formula; space group; functional; resistivity times mean free path [×10⁻¹⁶ Ω m²]
La3Cu3Si; C2/m; ML-r2SCAN meta-GGA; 27.4
tetragonal In₄MgZr₅; P4/mmm; ML-r2SCAN meta-GGA; 14.3
Sc3FePt; P21/m; ML-r2SCAN meta-GGA; 26.2
tetragonal GaHfTe₂Y₄; I4̄; ML-r2SCAN+rVV10; 44.7